- SrFeO (P4/nmm): ML-r2SCAN d ln M/d ln V 0.29
- trigonal Dy15LuHf3Bi4Sb9 (P-3m1): ML-r²SCAN+rVV10 formation energy per atom including spin-orbit coupling -1.02 eV atom⁻¹